# Properties predicted by machine learning for real and hypothetical materials (not simulated directly)

SrScK2Ga2 (space group P-3m1) by ML-r²SCAN => plasma frequency ω_p 2.30 eV
monoclinic V2TiTe6 (space group C2/m) by ML-r2SCAN+rVV10 => plasma frequency ω_p 2.07 eV
orthorhombic Ga5Pd (space group Immm) by ML-r²SCAN => plasma frequency ω_p 6.20 eV
tetragonal Ag9IrMg2 (space group P4/mmm) by ML-r²SCAN => plasma frequency ω_p 5.48 eV
hexagonal AlNiTh14 (space group P-6m2) by ML-r²SCAN => plasma frequency ω_p 3.08 eV
monoclinic ordered In3.5Ga0.5P (space group C2/c) by ML-r2SCAN+rVV10 => plasma frequency ω_p 4.38 eV
monoclinic Ga2PdY8 (space group C2/m) by ML-r²SCAN => plasma frequency ω_p 1.78 eV
MnNi9Zn2 (space group P4/mmm) by ML-r²SCAN => plasma frequency ω_p 4.84 eV
Y12Al8Sn2N5 (space group P3m1) by ML-r2SCAN+rVV10 => plasma frequency ω_p 2.21 eV
orthorhombic Ge5AgAu2 (space group Pbam) by ML-r²SCAN => plasma frequency ω_p 4.84 eV
Ti5AgSb3 (space group P63/mcm) by ML-r²SCAN => plasma frequency ω_p 2.23 eV
orthorhombic Al3MnNb12 (space group Pmmm) by ML-r²SCAN => plasma frequency ω_p 2.82 eV